Machine-learning estimates for possibly hypothetical materials (not simulated directly):

At the ML-r²SCANh, of the electrons alone, at long wavelengths level, CsO4RbSm2 (R3) shows an optical index n of 1.87. According to ML-r²SCAN and HSE06, FeMoO6Sb (P4_2nm) has an optical index n of 2.35. According to ML-r²SCAN+U and HSE06, PbV2(P2O7)2 (P-1) has an optical index n of 1.77. According to ML-HSE, CrO6RbSi2 (C2/c) has an optical index n of 1.75. According to ML-r²SCAN and HSE06, B4O12Pb3Te3 (Cmcm) has an optical index n of 2.07. According to ML-HSE, C5H4CaN2O5 (P-1) has an optical index n of 1.646. According to ML-HSE, CaCrO6Te (P-31c) has an optical index n of 1.96. According to ML-r²SCAN+U, of the electrons alone, at long wavelengths, AlIn3O10Ti2 (P2_1) has an optical index n of 2.19. According to ML-r²SCAN+U and HSE06, Co3MnO5 (Cmcm) has an optical index n of 2.39. At the ML-HSE level, B6HfO18Sr7 (R-3) shows an optical index n of 1.69. According to ML-HSE, AgRb2S4V (Fddd) has an optical index n of 2.00. According to ML-r²SCAN and r²SCAN+rVV10, ErHOSe (Pnma) has an optical index n of 2.29. At the ML-r²SCAN level, Ag6Li5SbSc2Se7 (P-1) shows an optical index n of 2.96. At the ML-HSE level, AgAlMg2S4 (I-42m) shows an optical index n of 2.09. According to ML-r²SCAN, La2Si2O5Te2 (I4/mmm) has an optical index n of 2.26. At the ML-HSE level, KHF2 (R-3m) shows an optical index n of 1.360.